Estimated by a model fitted to DFT

crystal, theory, remark, work of separation [J/m²]
hexagonal Nb5N6 (10-10)/orthorhombic HfGe2 (010) junction, surrogate r2SCAN+rVV10, -, 3.81
cubic Nb3Ge (110)/rhombohedral SrZrN2 (10-14) junction, surrogate r2SCAN+rVV10, this method failed a lab check: work of separation, 2.07
CaMoO4 (112) covered by Zn (0001), surrogate r2SCAN+rVV10, this method failed a lab check: a work of adhesion's change between two substrates, 0.39
cubic TaIr3 (100)/cubic Ni (111) junction, surrogate r2SCAN+rVV10, -, 5.47
P4/nmm ZrSiSe(001) on Pa-3 CuS2(100), surrogate r2SCAN+rVV10, -, 0.29
tetragonal ZrO2 (001)/tetragonal AgTcO4 (001) junction, surrogate r2SCAN+rVV10, -, 1.69
tetragonal Nb3B2 (111)/orthorhombic Co2Si (101) junction, surrogate r2SCAN+rVV10, -, 5.05
orthorhombic SrRuO3 (010)/hexagonal FeSn (10-10) junction, surrogate r2SCAN+rVV10, -, 2.14
cubic TbMg (111)/trigonal Hf2N2S (0001) junction, surrogate r2SCAN+rVV10, this method failed a lab check: work of separation, 1.92
cubic Ta (100)/tetragonal SrZnF4 (001) junction, surrogate r2SCAN+rVV10, this method failed a lab check: work of separation, 1.69
I4/mmm Y2BiO2(001) on R-3m MgAl2Se4(0001), surrogate r2SCAN+rVV10, this method failed a lab check: work of separation, 0.89
cubic CaF2 (111)/monoclinic Lu2Si2O7 (010) junction, surrogate r2SCAN+rVV10, -, 1.13